Values estimated by a neural network for materials that may not exist (not calculations):

Formula  Space group  Case  Theory  Remark  Result
Ac2FN  R-3m, rhombohedral  (0001) facet  an ML model of the study of adsorption in HSE06 (starting from r2SCAN+rVV10's structures)  -  E_ads of CO (HSE06) -1.5 eV
HfP8Ru  P-31c, trigonal  -  ML-r2SCAN meta-GGA  -  free-carrier plasma frequency 1.5 eV
HgS4Zn3  Pmn2_1, orthorhombic  Ag substitutional on Zn (Ag_Zn)  an ML model of the study of a defect (r2SCAN, against HSE06's band edges, with one trapped carrier's self-interaction removed)  further charges may be stable  ΔEf of the defect at midgap under optimal growth conditions for its formation 0.4 eV
HgCd  P63/mmc  -  ML-r2SCAN+rVV10  -  incompressibility 49 GPa